Output of a DFT surrogate for known or invented materials (not first-principles results):

Calculations on cubic Ga₂Ni₆Y₃ (Im-3m) with ML-r2SCAN yield an intrinsic resistivity at 300 K of 101 uOhm cm.
Calculations on tetragonal CuBSe₂(101) with a stannite Ag₂ZnSnS₄(110) overlayer with ML-r2SCAN+rVV10 with HSE06 band edges yield a VBO (Ag₂ZnSnS₄ − CuBSe₂) of -0.53 eV.
With ML-r2SCAN+rVV10, we obtain for a Rh(111) contact to MoTe₂ monolayer a work per unit area to rigidly separate the interface of 1.68 J/m^2.
With ML-r2SCAN+rVV10, we obtain for the (100) face of orthorhombic LaPrSe₃ (Pnma) (remark: 4f levels left out) an ionization potential of 5.85 eV.
Calculations on cubic YAlGaSbRh₄ (P-43m) with ML-r2SCAN yield a plasma frequency of 3.94 eV.
Calculations on orthorhombic La₂Mg₄TeRh (Amm2) with ML-r2SCAN yield an estimated band-gap energy of 0.00 eV.
With ML-r2SCAN, we obtain for the (10-10) face of hexagonal W₄ZrC₅ (P6₃/mmc) a vacuum work function of 4.50 eV.
Calculations on rhombohedral Ce₃AsN₃ (R-3) with ML-r2SCAN yield a me* of 12.3 m_0.
Calculations on rhombohedral K₃PO₃S (R3c) with ML-r2SCAN yield an effective mass (holes) of 20.4 m_0.
With ML-DD-RSH-CAM, we obtain for Mg on In's site in InGaAlSb3 (Imm2) (remark: further charges may be stable) a (0/-) CTL above the VBM of 0.00 eV.
Calculations on monoclinic AgYBaTe₃ (P2₁/m) with ML-HSE06 yield an estimated band-gap energy of 1.21 eV.
Calculations on a Zn(0001) contact to WSSe monolayer (Se side down) with ML-r2SCAN+rVV10 yield a work per unit area to rigidly separate the interface of 0.43 J/m^2.
With ML-r2SCAN+rVV10, we obtain for amorphous 71WO₃·19.4Al₂O₃·9.7La₂O₃ (remark: a learned potential made the glass) a formation energy relative to the pure elements of -2.67 eV per atom.
Calculations on amorphous SiO2/HfO2 with an oxide layer of 75% Na and 25% Tl with ML-r2SCAN (remark: a learned potential made the glass; this method failed a lab check; the HfO2 is largely crystalline) yield a threshold voltage shift of -1.525 V.
Calculations on a WB contact on SiGe(100) with ML-r2SCAN with HSE06 band edges (remark: this method failed a lab check) yield a Schottky barrier Φn of 0.76 eV.
Calculations on Bi12HfS20 (I23) with ML-r2SCANh yield a static dielectric constant of 56.3.